Surrogate-model predictions

compound; space group; case; functional; migration barrier [eV]
cubic SiC; F4̄3m; diffusion of Si-site N via Si vacancies, 3C, charge state -1; surrogate r2SCAN meta-GGA; 5.39
cubic GaP; F4̄3m; Wᵢ diffusion, zinc-blende, charge state +4; ML-predicted r2SCAN meta-GGA; 2.07
HfSiO4; I41/amd; Te migration by the interstitial mechanism, zircon-type, charge 0; surrogate r2SCAN meta-GGA; 0.32
HfO2; P21/c; vanadium migration by the interstitial mechanism, monoclinic, charge +5; ML-predicted r2SCAN meta-GGA; 2.17
BAs; F-43m; Ge migration by the interstitial mechanism, zinc-blende, charge 0; ML-predicted r2SCAN meta-GGA; 1.48
AlAs; F-43m; N migration by the interstitial mechanism, zinc-blende, charge +1; ML-predicted r2SCAN meta-GGA; 1.64
monoclinic ZrO₂; P2₁/c; Taᵢ diffusion, monoclinic, charge state +1; ML-HSE06 hybrid DFT; 2.74
cubic Ni; Fm3̄m; diffusion of Ni-site Br via Ni vacancies, fcc; surrogate r2SCAN meta-GGA; 1.23
hexagonal BeO; P6₃mc; diffusion of Be-site Sc via Be vacancies, wurtzite, charge state -1; estimated HSE06 hybrid DFT; 2.31
CdTe; F-43m; S migration by the vacancy mechanism, zinc-blende, on Te's site, paired with a vacancy of Te, charge +1; ML-predicted HSE06 hybrid DFT; 1.46
TaC; Fm-3m; vanadium migration by the vacancy mechanism, rock-salt, on C's site, paired with a vacancy of C; estimated r2SCAN meta-GGA; 3.86
cubic MgO; Fm3̄m; diffusion of Mg-site As via Mg vacancies, rock-salt, charge state +1; ML-estimated HSE06 hybrid DFT; 2.85